ML estimates for known or invented materials (not first-principles results).

[ML-r2SCAN+rVV10] Si4H10N8O6 in P-1: hole mass = 6.0 m_e
[ML-DFT-r2SCAN] K3Na9Be2Si5O18 in P-3: hole mass = 13.4 m_e
[ML-r2SCAN+rVV10] potassium thallium plutonium chloride KTlPuCl6 in P-31c: hole mass = 3.4 m_e
[ML-DFT-r2SCAN] FrCsTaH7 in P1: hole mass = 3.6 m_e
[ML-DFT-r2SCAN] Y3Al3Zn2Te7Se3 in P1: hole mass = 1.20 m_e
[ML-DFT-r2SCAN] Na5BS4 in Pmmn: hole mass = 2.38 m_e
[ML-r2SCAN+rVV10] potassium uranium sulfide K4US5 in I4/m: hole mass = 4.1 m_e
[ML-DFT-r2SCAN] strontium iridium oxide Sr4IrO6 in R-3c: hole mass = 2.63 m_e